Machine-learning estimates, not calculations

2H-MoS2 [P63/mmc], O on S's site next to Y on Mo's site / ML-estimated hybrid DFT (HSE06) / association energy for EF = Ev + Eg/2 (positive = bound): 0.76 eV
2H-WS2 [P63/mmc], Li on W's site next to Mo on W's site / ML-estimated hybrid DFT (HSE06) / association energy for Li_W^{-2} + Mo_W^{0} → (Li_W–Mo_W)^{-2} (positive = bound): 0.04 eV
HfZrO4 [Pc], Ga–Re complex (Ga_Hf–Re_Hf), alloy in an ordered configuration / ML-hybrid DFT (HSE06) / association energy for Ga_Hf^{-1} + Re_Hf^{+3} → (Ga_Hf–Re_Hf)^{+2} (positive = bound): 0.8 eV
BN [F-43m], O–K complex (O_N–K_i) / ML-estimated hybrid DFT (HSE06) / association energy for O_N^{-1} + K_i^{+1} → (O_N–K_i)^{0} (positive = bound): 1.9 eV